amorphous La63Co37 oxide
functional: ML-r2SCAN with HSE06's shift
remark: a learned potential made the glass; this method failed a lab check
predicted E_Tauc: 4.08 eV

monoclinic C5H6CoO4 (P2/c)
functional: ML-DFT-HSE06
predicted bandgap: 4.39 eV

cesium chloride (110) (Pm-3m)/tin selenide (010) (Cmcm) heterostructure
functional: ML-r2SCAN+rVV10 with HSE06 band edges
valence band discontinuity ΔE_v (positive if higher in CsCl): -2.79 eV

amorphous H24Cu46B22La8 (mass density 1.967 g cm⁻³)
functional: ML-r2SCAN+rVV10
remark: a learned potential made the glass
E-modulus: 97 GPa